Machine-learning estimates for real and hypothetical materials:

ML-r²SCAN predicts that SnMo2Co (P4/mmm) has a reflectivity at the dip of 53.5 %.
ML-r²SCAN predicts that Sc3Ir2Rh (P4/mmm) has a reflectivity at the dip of 27.3 %.